# Predictions of a model fitted to DFT

FeAl31O48 [R3], (10-11) surface, from the bulk band edges
functional: ML-HSE
ionization potential: 8.3 eV